Properties predicted by machine learning:

Crystal	Symmetry	Method	Mean linear thermal expansion at 300 K by r2SCAN [10⁻⁶/K]
Ag3 F12 Fe2 Na3	Pm	ML-r2SCAN, quasi-harmonic to first order	27